Formula & Symmetry & Functional & Density [g/cm³] \\
\hline
WNiIn8 & Im-3m & ML-r2SCAN & 8.10 \\
Tb3DyO6 & R3 & ML-r2SCAN & 8.36 \\